monolayer GeS on Os(0001) was studied in ML-r2SCAN+rVV10 with HSE06 band edges (remark: this method failed a lab check), where its electron barrier equals 0.92 eV.
Cu(001) deposited on β-NaFeO2-type MgSiN₂(100) was studied in ML-r2SCAN+rVV10 (remark: this method failed a lab check), where its work of separation equals 1.93 J/m².